Machine-learning estimates, not calculations

Compound & Method & Remark & Ideal work of separation [J/m^2] \\
\hline
tetragonal ZrS (001) grown on cubic NaCl (100) & ML-r²SCAN+rVV10 & this method failed a lab check: work of separation & 0.27 \\